orthorhombic VPdO4 (Imma, No. 74) | ML-r2SCAN+U | distance to the next conduction band of its spin 0.05 eV
monoclinic IrCa3O6 (P21/c, No. 14) | ML-r2SCAN meta-GGA | distance to the next conduction band of its spin 0.09 eV